compound	symmetry	system	method	remark	result
K2Rb2MnNb2Te8	P-1	-	ML-r2SCAN+rVV10	-	predicted band gap 0.9 eV
monolayer GeSe on V(110)	-	-	ML-r2SCAN+rVV10	-	unrelaxed work of separation 4.9 J/m²
Al0.0625Ga0.9375As0.6875P0.3125/In0.625Al0.125Ga0.25As0.25P0.75 heterojunction, (001) orientation, at the in-plane lattice constant of GaAs	-	-	ML-HSE06 + spin-orbit coupling	this method failed a lab check	electron barrier from the first layer into the second -0.2 eV
La0.5Bi0.5ScO3/KTa0.75Nb0.25O3 heterojunction, (001) orientation, at the in-plane lattice constant of PrScO3	-	-	an ML model of a dielectric-dependent hybrid + spin-orbit coupling	this method failed a lab check	hole barrier from the first layer into the second 0.8 eV
F-43m BeS(110) on I4/mcm BaTe2(101)	-	-	ML-r2SCAN+rVV10 with HSE06 band edges	-	valence offset (film less substrate) -2.1 eV
Fe12Sr4Ba3SiO27(2-1-12)	P-31m	-	ML-r²SCAN	-	surface energy 1.1 J/m2
PrCsS2(001)	Pbcn	from the bulk band edges	ML-HSE	4f levels left out	ionization potential 4.5 eV
Fe	Im-3m	dilute Ca solute	ML-r²SCAN	-	heat of solution from its element 3.5 eV
Mn3SiSe5	P2221	-	ML-r2SCAN+rVV10	-	electron effective mass 1.9 m_e
body-centered cubic tungsten	-	dilute solid solution of hafnium	ML-r²SCAN	-	heat of solution from its element -0.2 eV
krieselite (Al2GeO4F2)	-	nitrogen atom occupying an oxygen lattice site	ML-DD-RSH-CAM	further charges may be stable	transition level above valence band (0/-1) 5.2 eV
Tl2HfSb	Pbcm	(210) surface	ML-r2SCAN+rVV10	-	surface energy 0.6 J/m2
Sr0.5Pb0.5SnO3/Ba0.5Pb0.5SnO3 heterojunction, (001) orientation, at the in-plane lattice constant of LaInO3	-	-	an ML model of a dielectric-dependent hybrid + spin-orbit coupling	this method failed a lab check	electron barrier from the first layer into the second -0.6 eV
Ge27Te11S62 glass (at.%)	-	-	an ML model of a learned potential	-	density 2.8 g/cm³
NiGe (001) (Pnma) deposited on InSiTe3 (0001) (P-31m)	-	-	ML-r2SCAN+rVV10 with HSE06 band edges	this method failed a lab check	electron barrier 0.0 eV
NbGe2 (10-10) (P6222) deposited on TiO2 (101) (I41/amd)	-	-	ML-r2SCAN+rVV10 with HSE06 band edges	this method failed a lab check	electron barrier 0.1 eV
In2GaAl2O6N	P-1	-	ML-HSE	-	predicted band gap 3.2 eV
monolayer GeS on Ru(0001)	-	-	ML-r2SCAN+rVV10 with HSE06 band edges	this method failed a lab check	electron barrier 0.9 eV
MoZnBaSe	I4/mmm	-	ML-r2SCAN+rVV10	-	formation energy -0.8 eV/atom
CuW/a-HfSiO4 interface, interfacial oxygen 7 nm⁻²	-	-	ML-r²SCAN	a learned potential made the glass	unrelaxed work of separation 1.5 J/m²
Pt6VSc	Fm-3m	-	ML-r²SCAN	-	resistivity at 300 K 19 μΩ cm
RbCsCO3	C2/c	bromine atom occupying an oxygen lattice site	ML-r2SCAN with HSE06 band edges	further charges may be stable	transition level above valence band (+1/0) 2.8 eV
Rh2Ba5	C2/c	-	ML-r²SCAN	-	bulk modulus 18 GPa
In0.4375Ga0.5625Sb/In0.0625Al0.9375As0.5625Sb0.4375 heterojunction, (001) orientation, at the in-plane lattice constant of GaSb	-	-	ML-HSE06 + spin-orbit coupling	this method failed a lab check	electron barrier from the first layer into the second 0.2 eV
amorphous Si67La21Zr12 oxynitride with 35% N	-	-	ML-r2SCAN+rVV10	a learned potential made the glass	density 4.0 g/cm³
Sn2ZrSe6	P-31m	-	ML-r2SCAN+rVV10	-	predicted band gap 0.5 eV
Ho6Ge2Te2O9	Pnma	interstitial O, in the growth that favours it most	ML-r2SCAN with HSE06 band edges	further charges may be stable	formation energy with Fermi level in mid gap 0.9 eV
GeSb2Te4 (0001) (R-3m) grown on SnO2 (100) (P42/mnm), fit 2	-	-	ML-r2SCAN+rVV10 with HSE06 band edges	-	valence offset (film less substrate) 3.5 eV
Ge with an a-Ge2In2O7 overlayer	-	-	ML-r2SCAN with hybrid band edges	a learned potential made the glass; this method failed a lab check	electron barrier -0.1 eV
non-crystalline Fe84B9P7 (at.%)	-	-	ML-r²SCAN	a learned potential made the glass	formation energy 0.0 eV/atom
NiBaS2(010)	Cmcm	from the bulk band edges	ML-HSE	-	ionization potential 3.8 eV
Zn(BrO3)2·2H2O	Pbca	-	ML-HSE	-	predicted band gap 5.8 eV